Machine-learning estimates, not calculations

Task: estimate the ML-estimated HSE06 result for Te substituting for N and an extra H atom between lattice sites side by side in w-AlN.
Answer: binding energy (positive if they attract) (Te_N(+1) + H_i(+1) → Te_N–H_i(+2)) -0.05 eV

Task: estimate the estimated r2SCAN result for W on the Ir site paired with a Ir vacancy in Ir (fcc).
Answer: migration barrier 2.56 eV